crystal & symmetry & method & states at Fermi level [per eV per atom] \\
\hline
tetragonal Mn$_2$CoRh$_9$ & P4/mmm & ML-DFT (r2SCAN) & 1.02 \\